Estimated by a model fitted to DFT

formula & theory & remark & work of separation [J/m²] \\
\hline
Pt (111)/LaPO$_{4}$ (001) interface & ML-predicted r²SCAN+rVV10 & this method failed a lab check: a work of adhesion's change between two substrates & 0.87 \\
Cmcm NbB(111) on P4/mmm TaRu(110) & ML-predicted r²SCAN+rVV10 & - & 5.19 \\
cubic Pt (111)/rhombohedral Ba$_{2}$NF (01-12) interface & ML-predicted r²SCAN+rVV10 & this method failed a lab check: work of separation & 1.13 \\
Pm-3m LuPd(100) on P63/mmc MnBi(10-10) & ML-predicted r²SCAN+rVV10 & - & 1.94 \\
Im-3m Cr(100) on R-3m NaYS2(0001) & ML-predicted r²SCAN+rVV10 & this method failed a lab check: work of separation & 0.45 \\
trigonal Ta$_{2}$N (10-10)/cubic PrMg (110) interface & ML-predicted r²SCAN+rVV10 & - & 2.74 \\
Pm-3m YbIn(110) on Pnma CaSnO3(010) & ML-predicted r²SCAN+rVV10 & this method failed a lab check: work of separation & 2.45 \\
Fm-3m Ag(100) on Cc Cu2GeS3(010) & ML-predicted r²SCAN+rVV10 & this method failed a lab check: work of separation & 1.26 \\
hexagonal YB$_{2}$ (11-20)/cubic InP (100) interface & ML-predicted r²SCAN+rVV10 & this method failed a lab check: work of separation & 2.29 \\
cubic InP (110)/cubic KI (110) interface & ML-predicted r²SCAN+rVV10 & - & 0.31 \\
tetragonal Ca$_{4}$Sb$_{2}$O (001)/rhombohedral MgCN$_{2}$ (01-12) interface & ML-predicted r²SCAN+rVV10 & - & 0.48 \\
I4/mmm NbGa3(001) on Cmcm Pd3Te2(010) & ML-predicted r²SCAN+rVV10 & - & 2.07 \\
tetragonal Ta$_{2}$Ni (110)/tetragonal ZrS (001) interface & ML-predicted r²SCAN+rVV10 & - & 2.82 \\
cubic YZn (110)/rhombohedral Ni$_{3}$Se$_{2}$ (01-12) interface & ML-predicted r²SCAN+rVV10 & - & 2.18 \\
cubic TmAu (111)/rhombohedral GeTe (11-20) interface & ML-predicted r²SCAN+rVV10 & this method failed a lab check: work of separation & 2.09 \\
Ga (010)/AlPO$_{4}$ (10−12) interface & ML-predicted r²SCAN+rVV10 & this method failed a lab check: a work of adhesion's change between two substrates & 0.45 \\